Machine-learning estimates, not calculations

According to estimated HSE, Al on In's site next to interstitial N in bixbyite In2O3 in Ia-3 (remark: shallow levels aren't counted) has a (+3/+2) defect level above the top of the valence band of 0.5 eV.

According to ML-estimated HSE, the vacancy–Si complex (V(O)–Si(O)) in m-zirconium dioxide (remark: shallow levels aren't counted) has a (0/-1) defect level above the top of the valence band of 4.48 eV.

According to surrogate HSE, the Sb–Nb complex (Sb(Si)–Nb(Si)) in beta-silicon nitride (remark: shallow levels aren't counted) has a (-3/-4) defect level above the top of the valence band of 5.61 eV.

According to ML-estimated HSE, the Be–Al complex (Be(Hf)–Al(Zr)) in HZO (HfZrO4) in Pc (an ordered alloy) (remark: shallow levels aren't counted) has a (0/-1) defect level above the top of the valence band of 1.3 eV.

At the ML-predicted HSE level, Be on La's site next to interstitial N in rhombohedral LaAlO3 in R-3c (remark: shallow levels aren't counted) shows a (+3/+2) defect level above the top of the valence band of 0.46 eV.

According to ML-HSE, Re on Si's site next to interstitial Li in alpha-quartz SiO2 in P3221 (remark: shallow levels aren't counted) has a (0/-1) defect level above the top of the valence band of 7.12 eV.

At the ML-estimated HSE level, the Be–Lu complex (Be(i)–Lu(Ga)) in gallium antimonide (GaSb) (remark: shallow levels aren't counted) shows a (+2/0) defect level above the top of the valence band of 0.38 eV.

At the ML-predicted HSE level, Hf on Si's site next to interstitial F in 4H-SiC in P63mc (remark: shallow levels aren't counted) shows a (+1/-1) defect level above the top of the valence band of 1.07 eV.

According to ML-predicted HSE, Fe on Hf's site next to Zr on Si's site in HfSiO4 in I41/amd (remark: shallow levels aren't counted) has a (+2/+1) defect level above the top of the valence band of 0.19 eV.

At the estimated HSE level, the S–I complex (S(N)–I(N)) in gallium(III) nitride (GaN) (remark: shallow levels aren't counted) shows a (+3/+1) defect level above the top of the valence band of 2.57 eV.

At the ML-predicted HSE level, the Zn–As complex (Zn(Al)–As(N)) in aluminum nitride (AlN) (remark: shallow levels aren't counted) shows a (+1/0) defect level above the top of the valence band of 1.41 eV.

According to ML-estimated HSE, the O–Cu complex (O(i)–Cu(i)) in alpha-aluminum oxide in R-3c (remark: shallow levels aren't counted) has a (+3/+2) defect level above the top of the valence band of 0.79 eV.

According to estimated HSE, the Te–Sc complex (Te(O)–Sc(Hf)) in m-hafnia (remark: shallow levels aren't counted) has a (+1/-1) defect level above the top of the valence band of 2.36 eV.

At the ML-HSE level, the Na–Cl complex (Na(i)–Cl(S)) in zinc-blende ZnS in F-43m (remark: shallow levels aren't counted) shows a (+2/0) defect level above the top of the valence band of 3.19 eV.

According to estimated HSE, the Cr–Zn complex (Cr(i)–Zn(Ga)) in gallium(III) arsenide (GaAs) (remark: shallow levels aren't counted) has a (+1/0) defect level above the top of the valence band of 0.49 eV.

At the estimated HSE level, the vacancy–Mn complex (V(Se)–Mn(W)) in 2H-tungsten diselenide in P63/mmc (remark: shallow levels aren't counted) shows a (0/-1) defect level above the top of the valence band of 0.88 eV.

According to ML-estimated HSE, interstitial C next to interstitial Mn in C in Fd-3m (remark: shallow levels aren't counted) has a (+2/+1) defect level above the top of the valence band of 0.64 eV.

According to ML-estimated HSE, the Sr–C complex (Sr(Mg)–C(Mg)) in magnesia (MgO) (remark: shallow levels aren't counted) has a (-1/-2) defect level above the top of the valence band of 5.59 eV.

According to surrogate HSE, the Ni–Mn complex (Ni(i)–Mn(i)) in silicon (Si) (remark: shallow levels aren't counted) has a (+1/0) defect level above the top of the valence band of 0.94 eV.

At the ML-HSE level, the Li–F complex (Li(i)–F(As)) in aluminum arsenide (AlAs) (remark: shallow levels aren't counted) shows a (+3/+1) defect level above the top of the valence band of 0.46 eV.

According to ML-estimated HSE, the N–In complex (N(O)–In(La)) in hexagonal lanthana in P-3m1 (remark: shallow levels aren't counted) has a (-1/-3) defect level above the top of the valence band of 4.85 eV.

According to ML-HSE, La on Ti's site next to a vacancy of Ti in anatase TiO2 in I41/amd (remark: shallow levels aren't counted) has a (+1/0) defect level above the top of the valence band of 1.11 eV.

According to ML-predicted HSE, interstitial vanadium complexed with substitutional N on the O site in β-gallium(III) oxide in C2/m (remark: shallow levels aren't counted) has a (+2/+1) defect level above the top of the valence band of 2.61 eV.

At the estimated HSE level, the N–B complex (N(O)–B(Be)) in bromellite (beryllia) (remark: shallow levels aren't counted) shows a (+1/0) defect level above the top of the valence band of 1.29 eV.